Rough figures, taken from calculations and perturbed at random

wurtzite gallium mononitride, zinc–germanium defect pair (ZnGa–GeGa) by approximate hybrid DFT (HSE06) -> complex binding energy for neutral defects (energy released on pairing) 3.12 eV
elemental silicon-I, nickel–zinc defect pair (Niᵢ–Zn_Si) by approximate hybrid DFT (HSE06) -> complex binding energy for Zn_Si⁰ + Niᵢ⁰ -> (Zn_Si-Niᵢ)⁰ (energy released on pairing) 0.85 eV
bixbyite diindium trioxide (Ia3̄), oxygen–hydrogen defect pair (Oᵢ–Hᵢ) by approximate hybrid DFT (HSE06) -> complex binding energy for Hᵢ¹⁺ + Oᵢ²⁻ -> (Hᵢ-Oᵢ)¹⁻ (energy released on pairing) 1.14 eV
α-quartz SiO2 (P3221), Al on Si's site next to N on O's site by approximate hybrid DFT (HSE06) -> complex binding energy for Al_Si⁰ + N_O¹⁺ -> (Al_Si-N_O)¹⁺ (energy released on pairing) 2 eV
4H-carborundum, fluorine–gallium defect pair (Fᵢ–Ga_Si) by approximate hybrid DFT (HSE06) -> complex binding energy for neutral defects (energy released on pairing) 2.6 eV
monoclinic hafnium(IV) oxide (P2₁/c), titanium–indium defect pair (TiHf–InHf) by approximate hybrid DFT (HSE06) -> complex binding energy for In_Hf⁰ + Ti_Hf⁰ -> (In_Hf-Ti_Hf)⁰ (energy released on pairing) -0.1 eV
β-Ga2O3 (C2/m), Li on Ga's site next to interstitial H by approximate hybrid DFT (HSE06) -> complex binding energy for Li_Ga¹⁻ + Hᵢ¹⁺ -> (Li_Ga-Hᵢ)⁰ (energy released on pairing) 1.49 eV
2H-MoS2 (P63/mmc), F on S's site next to a vacancy of Mo by approximate hybrid DFT (HSE06) -> complex binding energy for neutral defects (energy released on pairing) 2.52 eV
α-aluminum(III) oxide, oxygen–gallium defect pair (Oᵢ–Ga_Al) by approximate hybrid DFT (HSE06) -> complex binding energy for neutral defects (energy released on pairing) 0.29 eV
rock salt magnesium monoxide, vacancy–titanium defect pair (VMg–TiMg) by approximate hybrid DFT (HSE06) -> complex binding energy for Ti_Mg²⁺ + V_Mg⁰ -> (Ti_Mg-V_Mg)²⁺ (energy released on pairing) 0.13 eV
c-boron nitride, sulfur–sulfur defect pair (SN–SN) by approximate hybrid DFT (HSE06) -> complex binding energy for E_F at midgap (energy released on pairing) -0.52 eV
hexagonal lanthanum sesquioxide (P3̄m1), vacancy–zirconium defect pair (VO–ZrLa) by approximate hybrid DFT (HSE06) -> complex binding energy for Zr_La¹⁻ + V_O²⁻ -> (Zr_La-V_O)³⁻ (energy released on pairing) 0.89 eV
cubic yttrium sesquioxide, fluorine–fluorine defect pair (FO–FO) by approximate hybrid DFT (HSE06) -> complex binding energy for F_O¹⁻ + F_O¹⁻ -> (F_O-F_O)²⁻ (energy released on pairing) 0.11 eV
m-zirconium(IV) oxide, silicon–aluminum defect pair (SiZr–AlZr) by approximate hybrid DFT (HSE06) (remark: the host may rearrange around Al_Zr–Si_Zr(+2); the host may rearrange around Al_Zr(+1)) -> complex binding energy for Al_Zr¹⁺ + Si_Zr¹⁺ -> (Al_Zr-Si_Zr)²⁺ (energy released on pairing) 1.27 eV
hafnium zirconate (Pc), titanium–aluminum defect pair (TiHf–AlHf), ordered alloy by approximate hybrid DFT (HSE06) (remark: Al_Hf–Ti_Hf can rearrange into a lower defect) -> complex binding energy for Al_Hf¹⁻ + Ti_Hf²⁻ -> (Al_Hf-Ti_Hf)³⁻ (energy released on pairing) -0.55 eV
bixbyite scandium sesquioxide, silicon–nitrogen defect pair (SiSc–NO) by approximate hybrid DFT (HSE06) -> complex binding energy for N_O¹⁻ + Si_Sc¹⁻ -> (N_O-Si_Sc)²⁻ (energy released on pairing) 0.53 eV
zinc blende gallium monophosphide, vacancy–tellurium defect pair (VGa–TeP) by approximate hybrid DFT (HSE06) (remark: v_Ga can rearrange into a lower defect) -> complex binding energy for Te_P¹⁺ + V_Ga³⁻ -> (Te_P-V_Ga)²⁻ (energy released on pairing) 1.48 eV
diamond-cubic germanium (Fd3̄m), indium–aluminum defect pair (InGe–AlGe) by approximate hybrid DFT (HSE06) -> complex binding energy for neutral defects (energy released on pairing) 0.21 eV